Values estimated by a neural network for known or invented materials (not simulated directly):

amorphous SiO2/HfO2 with an oxide layer of 50% Pr and 50% Sb
functional: ML-r²SCAN
remark: a learned potential made the glass; this method failed a lab check; the HfO2 is largely crystalline
ΔVth: -0.456 V

LiAuGa2 in Fm-3m, (331) surface plane
functional: ML-r²SCAN
E_vac − EF: 3.77 eV

ordered Sn0.25Ge0.25Si0.5 in Pnna
functional: ML-r²SCAN
predicted E_gap: 0.46 eV

CaMg10HgSe12 in P-42m
functional: ML-r²SCAN
hole eff. mass: 1.60 m_e

cubic Rb2Te(111)/rhombohedral Cs2O(0001) junction
functional: ML-r²SCAN+rVV10
remark: this method failed a lab check
separation work: 0.19 J/m^2

InC2 in Immm, (112) surface plane
functional: ML-r²SCAN+rVV10
E_vac − EF: 3.81 eV

GdAuIn in P-62m
functional: ML-r²SCAN
ħω_p: 2.97 eV

1L MoSi2N4 supported on Cu(110)
functional: ML-r²SCAN+rVV10 with HSE06 band edges
remark: this method failed a lab check
barrier height ΦBn: 0.00 eV

Y20NiIr3 in P-62m
functional: ML-r²SCAN
ħω_p: 1.47 eV

Co2Ir in I4/mmm
functional: ML-HSE06
predicted E_gap: 0.00 eV

Zr3BN5 in P-62m
functional: ML-r²SCAN
shear modulus G: 100 GPa

interface of BiGaO3 with NaSbO3, (001) orientation, at the in-plane lattice constant of Sr0.5Pb0.5Zr0.25Sn0.75O3
functional: an ML model of a dielectric-dependent hybrid+SOC
remark: this method failed a lab check
valence band offset of BiGaO3 with respect to NaSbO3: 1.27 eV

Ni(PO3)2 in Pa-3, (111) surface plane
functional: ML-r²SCAN+U+rVV10
VBM depth below vacuum: 8.11 eV

P6/mmm TaB2(10-12) on P41212 TeO2(101)
functional: ML-r²SCAN+rVV10
remark: this method failed a lab check
separation work: 2.94 J/m^2

InGeTaO6 in R3, at 300 K
functional: ML-r²SCAN
isotope-pure lattice thermal conductivity (LTC): 9.9 W/m·K

Ca2Co12As7 in P-6, neutral As-site vacancy, As-rich regime
functional: ML-r²SCAN
ΔEf: 2.51 eV

Ag3Ba6O6(BO3) in P-62m, neutral O vacancy, O-rich
functional: ML-HSE06
ΔEf: 3.10 eV

TiVO4(OH) in P-1
functional: ML-r²SCAN+U+rVV10
shear modulus G: 39.9 GPa

amorphous silicon scandium magnesium oxide (Si0.56Sc0.38Mg0.06O1.75)
functional: an ML model of a learned potential
mass density ρm: 2.80 g/cm^3

SrGa10O16 in R3m
functional: ML-r²SCAN
Tr(κL)/3 of the isotopically pure material at 300 K (BTE, r2SCAN functional): 2.47 W/m·K

VCr3C2 in P-3m1
functional: ML-r²SCAN
heat of formation: -0.07 eV/atom

1L HfS2 supported on Ni(100)
functional: ML-r²SCAN+rVV10
unrelaxed work of separation W_sep: 1.76 J/m^2

Mg3CuTe4O16 in Pnma
functional: ML-r²SCAN
predicted E_gap: 1.12 eV

interface of GaAs0.5P0.25Sb0.25 with GaAsSb (Sb fraction 0.5625), (001) orientation, at the in-plane lattice constant of InP
functional: ML-HSE06+SOC
remark: this method failed a lab check
conduction band offset of GaAs0.4375Sb0.5625 with respect to GaAs0.5P0.25Sb0.25: 0.10 eV